Surrogate-model predictions

estimated HSE06 predicts that the Lu_Hf-Ta_Hf complex in ferroelectric orthorhombic HfO2 has a binding energy of the neutral pair of 4.35 eV. ML-HSE06 predicts that the Ga_Si-Ni_i pair in 4H-SiC has a fixed-charge binding energy for Ga_Si(-1) + Ni_i(+1) → Ga_Si–Ni_i(0) of 0.84 eV. estimated HSE06 predicts that substitutional Si on the F sublattice paired with substitutional Zr on the Ca sublattice in CaF2 [Fm-3m] has a binding energy (attraction positive) for Si_F(-2) + Zr_Ca(0) → Si_F–Zr_Ca(-2) of 1.48 eV. surrogate HSE06 gives the 1NN complex of one Ca atom in place of a host Zr atom with one P atom in place of a host O atom in monoclinic ZrO2 a binding energy (positive if they attract) (Fermi level at mid-gap) of 1.51 eV. estimated HSE06 gives Hf replacing a Ga atom paired with Sc substituting for Ga in wurtzite GaN [P63mc] a neutral-state association energy of 0.1 eV. estimated HSE06 predicts that a single S atom replacing Ge next to an extra Cl atom between lattice sites in diamond-cubic Ge [Fd-3m] has a binding energy in the neutral charge state of 1.64 eV. estimated HSE06 gives a complex of As on the S site and a N atom occupying a S site in 2H-WS2 [P63/mmc] a defect-pair binding energy for As_S(0) + N_S(-1) → As_S–N_S(-1) of 0.18 eV. estimated HSE06 gives the nearest-neighbour pair of S at a site normally held by O and Si substituting for In in bixbyite In2O3 [Ia-3] a complex binding energy, S_O(+6) + Si_In(+1) → S_O–Si_In(+7) of -0.03 eV.